compound  symmetry  system  functional  result
Tl in Cu at 400 K  -  -  ML-DFT (r2SCAN)  Gibbs free energy of grain boundary segregation -0.77 eV
BiCaNaN2  Pmmm  -  ML-DFT (r2SCAN)  plasma energy 3.50 eV
TbMn6In6  P6/mmm  (10-11) surface  ML-DFT (r2SCAN)  γ_surf 1.02 J/m²
Bi6ThO12  P1  -  ML-GW (G0W0@r2SCAN)  estimated energy band gap 2.89 eV